Estimated by a model fitted to DFT

zinc-blende Si0.5Ge0.5, defect pair of a gold substitutional on germanium and a scandium substitutional on germanium (Au_Ge–Sc_Ge), ordered arrangement of the alloy atoms by ML-estimated HSE (remark: shallow levels aren't counted) -> (-/2-) level relative to the valence band maximum 0.66 eV
rutile SnO2, defect pair of a tantalum substitutional on tin and a tellurium substitutional on oxygen (Ta_Sn–Te_O) by ML-estimated HSE (remark: shallow levels aren't counted) -> (5+/3+) level's depth below the conduction band minimum 2.41 eV